Machine-learning estimates, not calculations

surrogate r2SCAN+rVV10 run on Ru(10-10)/AgBr(100) (remark: this method failed a lab check: work of separation) finished: work of separation (WoS) = 1.8 J m-2
surrogate r2SCAN+rVV10 run on Cmcm ScGe2(021) on Pm-3m HfRu(110) finished: work of separation (WoS) = 3.2 J m-2